{"compound": "UMgAg", "space_group": "P-62m", "method": "ML-r2SCAN meta-GGA", "ρ·λ [×10⁻¹⁶ Ω m²]": 29}